Machine-learning estimates for real and hypothetical materials (not simulated directly):

When PdSiSn [P21/c] is calculated with ML-r²SCAN, the ρ0λ product is 16.7 ×10⁻¹⁶ Ω m².